Machine-learning estimates, not calculations

With estimated DFT-HSE06, we obtain for a complex of a Mn substitutional on C and a Cl substitutional on C in 4H-silicon carbide an Eb (positive = bound) for Cl_C^2+ + Mn_C^0 ⇌ (Cl_C–Mn_C)^2+ of 1.38 eV.

Calculations on a complex of a Mn substitutional on Zr and an In substitutional on Zr in HZO (space group Pc) (an ordered alloy) with ML-estimated DFT-HSE06 yield an Eb (positive = bound) for In_Zr^1- + Mn_Zr^0 ⇌ (In_Zr–Mn_Zr)^1- of 0.09 eV.

With ML-predicted DFT-HSE06, we obtain for a complex of a substitutional F dopant and a substitutional B dopant in cubic diamond (carbon) an Eb (positive = bound) for B_C^1- + F_C^1+ ⇌ (B_C–F_C)^0 of 3.12 eV.

With ML-estimated DFT-r2SCAN, we obtain for interstitial Ca diffusion in boron nitride (space group F-43m) (zinc-blende, doubly positive) a migration barrier of 1.96 eV.

Calculations on a complex of an O vacancy and a P substitutional on Zr in monoclinic zirconium dioxide (space group P21/c) with ML-estimated DFT-HSE06 (remark: shallow levels aren't counted) yield a (2−/1−) charge transition level above the VBM of 4.62 eV.

Calculations on a complex of a Lu substitutional on Si and an Ag substitutional on Si in α-quartz silicon dioxide (space group P3221) with estimated DFT-HSE06 yield an Eb (positive = bound) for Ag_Si^3- + Lu_Si^1- ⇌ (Ag_Si–Lu_Si)^4- of -1.65 eV.

With surrogate DFT-HSE06, we obtain for a complex of H in an interstitial position and a Re substitutional on Mg in rock salt magnesia (remark: shallow levels aren't counted) a (3+/4+) charge transition level above the VBM of 1.61 eV.

Calculations on a complex of an Y substitutional on Ga and a Ca substitutional on Ga in β-gallium(III) oxide with ML-estimated DFT-HSE06 (remark: shallow levels aren't counted) yield a (1−/0) charge transition level above the VBM of 0.85 eV.

Calculations on Ni migration by the interstitial mechanism in HfO2 (space group P21/c) (monoclinic, charge +1) with surrogate DFT-HSE06 yield a migration barrier of 2.67 eV.

Calculations on Zn on Si's site next to interstitial C in Si2N2O (space group Cmc21) with surrogate DFT-HSE06 yield an Eb (positive = bound) for n-type limit, EF = Ec of -1.75 eV.

Calculations on a complex of a Mg substitutional on Zn and an As substitutional on O in wurtzite zinc(II) oxide with ML-predicted DFT-HSE06 yield an Eb (positive = bound) for EF = Ev + Eg/2 of -0.11 eV.

Calculations on P on Ge's site next to interstitial N in diamond-cubic Ge (space group Fd-3m) with ML-DFT-HSE06 yield an Eb (positive = bound) for P_Ge^1+ + N_i^0 ⇌ (P_Ge–N_i)^1+ of 0.42 eV.